Estimated by a model fitted to DFT

[estimated HSE06] cubic diamond (carbon), defect pair of vanadium at an interstitial site and substitutional Al (remark: shallow levels aren't counted): acceptor level (−/0) below Ec = 0.65 eV